Al3Zn8In4GaS20 (P1), Ag on Zn's site, in the growth that favours it most; ML-r2SCAN+rVV10 with HSE06 band edges (remark: further charges may be stable); defect formation energy with E_F halfway between the VBM and CBM: 0.33 eV
RbNaLaNbO5 (#129), O vacancy defect (VO), in the growth that favours it most; ML-r2SCAN with HSE06 band edges (remark: further charges may be stable); defect formation energy with E_F halfway between the VBM and CBM: -1.10 eV
Ac3In3Te2Se7S (#4), Sb substituting for Te (SbTe), in the growth that favours it most; ML-r2SCAN+rVV10 with HSE06 band edges (remark: further charges may be stable); defect formation energy with E_F halfway between the VBM and CBM: 1.03 eV
hafnium germanate (#141), Zn interstitial defect (Zn_i); an ML model of the study of a defect (r2SCAN, against HSE06's band edges) (remark: further charges may be stable); defect formation energy at mid-gap under the most favorable growth conditions: 2.32 eV
Y3B5O12 (#53), O self-interstitial (O_i), in the growth that favours it most; ML-r2SCAN with HSE06 band edges (remark: further charges may be stable); defect formation energy with E_F halfway between the VBM and CBM: 2.89 eV
TlFeO(CO3) (#2), N interstitial defect (N_i); an ML model of the study of a defect (r2SCAN, against HSE06's band edges) (remark: further charges may be stable); defect formation energy at mid-gap under the most favorable growth conditions: 3.70 eV
lead zirconium titanium oxide (Pb3ZrTi2O9) (#8), Co substituting for O (CoO), in the growth that favours it most; ML-r2SCAN with HSE06 band edges (remark: further charges may be stable); defect formation energy with E_F halfway between the VBM and CBM: 2.14 eV
pyrochlore cadmium pyrotantalate, Al interstitial defect (Al_i); an ML model of the study of a defect (r2SCAN, against HSE06's band edges) (remark: further charges may be stable); defect formation energy at mid-gap under the most favorable growth conditions: -1.72 eV
Sr3ZnHgTe2Se6 (#4), Te-on-Zn antisite (TeZn), in the growth that favours it most; ML-r2SCAN+rVV10 with HSE06 band edges (remark: further charges may be stable); defect formation energy with E_F halfway between the VBM and CBM: 0.97 eV
RbSbSe2 (#2), Si substituting for Sb (SiSb), in the growth that favours it most; ML-r2SCAN with HSE06 band edges (remark: further charges may be stable); defect formation energy with E_F halfway between the VBM and CBM: 0.99 eV
AlSiP3 (#62), N substituting for P (NP), in the growth that favours it most; ML-r2SCAN with HSE06 band edges (remark: further charges may be stable); defect formation energy with E_F halfway between the VBM and CBM: 1.91 eV
disodium oxide (#225), O vacancy defect (VO), in the growth that favours it most; ML-r2SCAN with HSE06 band edges (remark: further charges may be stable); defect formation energy with E_F halfway between the VBM and CBM: 0.27 eV
barium aluminum telluride (BaAl2Te4) (#125), Mg substituting for Al (MgAl), in the growth that favours it most; ML-r2SCAN with HSE06 band edges (remark: further charges may be stable); defect formation energy with E_F halfway between the VBM and CBM: 0.27 eV
RbNa2VO4 (I-42m), Pr on V's site, in the growth that favours it most; ML-r2SCAN with HSE06 band edges (remark: further charges may be stable); defect formation energy with E_F halfway between the VBM and CBM: 3.34 eV
AlF3 (R-3c), N on F's site, in the growth that favours it most; ML-r2SCAN with HSE06 band edges (remark: further charges may be stable); defect formation energy with E_F halfway between the VBM and CBM: 3.35 eV
ordered In0.875Ga0.125P (#216), Co interstitial defect (Co_i); an ML model of the study of a defect (r2SCAN+rVV10, against HSE06's band edges) (remark: further charges may be stable); defect formation energy at mid-gap under the most favorable growth conditions: 2.10 eV
strontium hafnium sulfide (#62), Cl interstitial defect (Cl_i), in the growth that favours it most; ML-r2SCAN with HSE06 band edges (remark: further charges may be stable); defect formation energy with E_F halfway between the VBM and CBM: 2.29 eV
HfTa2ON4 (#63), Al substituting for Hf (AlHf); an ML model of the study of a defect (r2SCAN, against HSE06's band edges) (remark: further charges may be stable); defect formation energy at mid-gap under the most favorable growth conditions: 2.25 eV
manganese beryllium telluride (MnBe3Te4) (#215), Ti substituting for Mn (TiMn), in the growth that favours it most; ML-r2SCAN with HSE06 band edges (remark: further charges may be stable); defect formation energy with E_F halfway between the VBM and CBM: 1.26 eV
scandium gallium telluride (ScGaTe3) (#36), Cl interstitial defect (Cl_i); an ML model of the study of a defect (r2SCAN+rVV10, against HSE06's band edges) (remark: further charges may be stable); defect formation energy at mid-gap under the most favorable growth conditions: 1.77 eV
calcium fluoride (#225), Li substituting for Ca (LiCa), in the growth that favours it most; ML-r2SCAN with HSE06 band edges (remark: further charges may be stable); defect formation energy with E_F halfway between the VBM and CBM: -1.05 eV
CuHgBeAlTe4 (#7), Na interstitial defect (Na_i); an ML model of the study of a defect (r2SCAN, against HSE06's band edges) (remark: further charges may be stable); defect formation energy at mid-gap under the most favorable growth conditions: 1.65 eV
La4Si2O7Se3 (#141), Ba substituting for La (BaLa), in the growth that favours it most; ML-r2SCAN with HSE06 band edges (remark: further charges may be stable); defect formation energy with E_F halfway between the VBM and CBM: -0.19 eV
La6TeO12 (#148), La-on-Te antisite (LaTe), in the growth that favours it most; ML-r2SCAN with HSE06 band edges (remark: further charges may be stable); defect formation energy with E_F halfway between the VBM and CBM: 1.67 eV
Fe12SiO20 (#197), P substituting for Si (PSi); an ML model of the study of a defect (r2SCAN, against HSE06's band edges, with one trapped carrier's self-interaction removed) (remark: further charges may be stable); defect formation energy at mid-gap under the most favorable growth conditions: -0.81 eV
Ge2SiSb3 (#12), Te substituting for Sb (TeSb), in the growth that favours it most; ML-r2SCAN+rVV10 with HSE06 band edges (remark: further charges may be stable); defect formation energy with E_F halfway between the VBM and CBM: 0.74 eV
polonium dioxide (#225), N substituting for O (NO), in the growth that favours it most; ML-r2SCAN with HSE06 band edges (remark: further charges may be stable); defect formation energy with E_F halfway between the VBM and CBM: 3.24 eV
LiAl3As2Se2 (#115), Li-on-Al antisite (LiAl), in the growth that favours it most; ML-r2SCAN with HSE06 band edges (remark: further charges may be stable); defect formation energy with E_F halfway between the VBM and CBM: 1.45 eV
Li2PdO2 (Immm), N on O's site, in the growth that favours it most; ML-r2SCAN with HSE06 band edges (remark: further charges may be stable); defect formation energy with E_F halfway between the VBM and CBM: 2.90 eV
calcium lanthanum oxide (CaLa2O4) (#227), Ca vacancy defect (VCa); an ML model of the study of a defect (r2SCAN, against HSE06's band edges, with one trapped carrier's self-interaction removed) (remark: further charges may be stable); defect formation energy at mid-gap under the most favorable growth conditions: 1.56 eV
cobalt monoxide (#225), Au interstitial defect (Au_i); an ML model of the study of a defect (r2SCAN, against HSE06's band edges) (remark: further charges may be stable); defect formation energy at mid-gap under the most favorable growth conditions: 7.16 eV
LaVO4 (I41/amd), interstitial V, in the growth that favours it most; ML-r2SCAN with HSE06 band edges (remark: further charges may be stable); defect formation energy with E_F halfway between the VBM and CBM: -0.41 eV